Estimated by a model fitted to DFT

tetragonal Sn(110) on top of tetragonal Sm2O2Te(103)
functional: ML-r2SCAN+rVV10
remark: this method failed a lab check: work of separation
interfacial work of separation: 0.7 J m-2

hcp Os(0001) on top of rhombohedral AgScO2(01-12)
functional: ML-r2SCAN+rVV10
remark: this method failed a lab check: work of separation
interfacial work of separation: 1.65 J m-2

L21 Co2FeAl(110) on top of orthorhombic CrSBr(001)
functional: ML-r2SCAN+rVV10
remark: this method failed a lab check: work of separation
interfacial work of separation: 0.29 J m-2

baryte-type BaSO4(100)/Mg(0001) interface
functional: ML-r2SCAN+rVV10
remark: this method failed a lab check: a work of adhesion's change between two substrates
interfacial work of separation: 0.64 J m-2

B2 TiTc(110) on top of tetragonal AlInAs2(100) [zincblende (110)]
functional: ML-r2SCAN+rVV10
remark: this method failed a lab check: work of separation
interfacial work of separation: 2.56 J m-2

hexagonal AlN(11-20) on top of hexagonal WS2(0001)
functional: ML-r2SCAN+rVV10
interfacial work of separation: 0.41 J m-2

C15 YRh2(110) on top of TaN(11-20) (P-62m)
functional: ML-r2SCAN+rVV10
interfacial work of separation: 2.97 J m-2

orthorhombic Rb2S3(010) on top of orthorhombic La3TaO7(100)
functional: ML-r2SCAN+rVV10
interfacial work of separation: 1.12 J m-2

FeB-type ZrSi(111)/La(001) interface
functional: ML-r2SCAN+rVV10
remark: this method has passed no lab check, and failed one on pairs that react
interfacial work of separation: 2.25 J m-2

hexagonal Ru(0001) on top of trigonal CaZn2P2(10-11)
functional: ML-r2SCAN+rVV10
remark: this method failed a lab check: work of separation
interfacial work of separation: 2.35 J m-2

P63/mmc InGaO3(0001) on P63/m Si3N4(11-20)
functional: ML-r2SCAN+rVV10
interfacial work of separation: 1.97 J m-2

orthorhombic ZnSiN2(010) on top of hexagonal InN(0001)B
functional: ML-r2SCAN+rVV10
interfacial work of separation: 1.93 J m-2